Surrogate-model predictions

monoclinic HfO2 [P21/c], Sn_Hf-Cr_i complex / surrogate HSE06 / binding energy (positive if they attract) (Sn_Hf(-2) + Cr_i(0) → Sn_Hf–Cr_i(-2)): 0.54 eV